Output of a DFT surrogate for known or invented materials (not calculations).

formula	space group	case	method	formation enthalpy [eV]
SrPt2ScAl	I-4m2	neutral strontium vacancy, μ_Sr at the Sr-rich limit	ML-DFT (r2SCAN)	2.80
AlZnCo6TeO11	P4122	neutral oxygen vacancy, μ_O at the O-rich limit	ML-r2SCAN+U	3.26
EuCsY	P63mc	neutral Y vacancy, Y-rich	ML-DFT (r2SCAN)	0.97
TiCrN2	Pmmn	neutral N vacancy, N-rich	ML-DFT (r2SCAN)	2.35
Mo6PtZn3O2	R32	neutral oxygen vacancy, μ_O at the O-rich limit	ML-DFT (r2SCAN)	3.64
La2Pt3Ga	Fmmm	neutral gallium vacancy, μ_Ga at the Ga-rich limit	ML-DFT (r2SCAN)	1.51
CuBe2GaS4	I-4	neutral Cu vacancy, Cu-rich	ML-r2SCAN+rVV10	1.01
Mn3Ga3PtRh5	Cm	neutral Mn vacancy, Mn-rich	ML-DFT (r2SCAN)	1.62